KNiVO<sub>4</sub> (space group Cmce), T/K = 300 by ML-r²SCAN -> frequency below which heat is carried (90%) 222 cm-1
Dy<sub>2</sub>InTaO<sub>7</sub> (space group Imma), T/K = 300 by ML-r²SCAN -> frequency below which heat is carried (90%) 279 cm-1
CoAlO<sub>3</sub> (space group Pna2<sub>1</sub>), T/K = 300 by ML-r²SCAN+U -> frequency below which heat is carried (90%) 261 cm-1
Sc<sub>2</sub>Si<sub>2</sub>O<sub>7</sub> (space group P-1), T/K = 300 by ML-r²SCAN -> frequency below which heat is carried (90%) 279 cm-1
Be<sub>2</sub>TeSe (space group P6<sub>3</sub>/mmc), T/K = 300 by ML-r²SCAN+rVV10 -> frequency below which heat is carried (90%) 141 cm-1
Mg3MoO6 (space group R-3), at 300 K by ML-r²SCAN -> frequency below which heat is carried (90%) 241 cm-1
MgAl<sub>2</sub>Se<sub>2</sub>S<sub>2</sub> (space group R-3m), T/K = 300 by ML-r²SCAN+rVV10 -> frequency below which heat is carried (90%) 133 cm-1
Na3La(AlO3)2 (space group P21/c), at 300 K by ML-r²SCAN -> frequency below which heat is carried (90%) 374 cm-1
MgVSiO4 (space group Pnma), at 300 K by ML-r²SCAN+U -> frequency below which heat is carried (90%) 218 cm-1
KPrSiSe<sub>4</sub> (space group P2<sub>1</sub>), T/K = 300 by ML-r²SCAN+rVV10 -> frequency below which heat is carried (90%) 99 cm-1
Li<sub>6</sub>SbAsO<sub>7</sub> (space group P3), T/K = 300 by ML-r²SCAN -> frequency below which heat is carried (90%) 155 cm-1
Fr<sub>10</sub>Na<sub>3</sub>Li<sub>2</sub>Al<sub>5</sub>P<sub>10</sub> (space group P4/nmm), T/K = 300 by ML-r²SCAN+rVV10 -> frequency below which heat is carried (90%) 157 cm-1
CaMnOS (space group Cmc2<sub>1</sub>), T/K = 300 by ML-r²SCAN -> frequency below which heat is carried (90%) 167 cm-1
SrMnGeO5 (space group C2/m), at 300 K by ML-r²SCAN+U -> frequency below which heat is carried (90%) 283 cm-1
Sr8Zn3Cu9O16F8 (space group P-1), at 300 K by ML-r²SCAN -> frequency below which heat is carried (90%) 274 cm-1
Y<sub>2</sub>Sb<sub>4</sub>S<sub>9</sub> (space group P2<sub>1</sub>/m), T/K = 300 by ML-r²SCAN+rVV10 -> frequency below which heat is carried (90%) 113 cm-1